Estimates from a network trained on simulations

compound & symmetry & theory & result \\
\hline
Rb2Hg2SbSe3S & P-1, no. 2 & ML-r²SCAN+rVV10 & energy offset of the second conduction band from the first 0.5 eV \\
C9H6CuP6O2 & C2/m, no. 12 & ML-r²SCAN+rVV10 shifted to the HSE06 gap & Abbe value 15 \\
BaAuIn & P-62m, no. 189 & ML-r2SCAN meta-GGA & plasmonic figure of merit −ε′/ε″ at 633 nm 0.4 \\
LaMgON & Pmc21, no. 26 & ML-r2SCAN meta-GGA & maximum energy harvesting figure of merit 15.2 GPa \\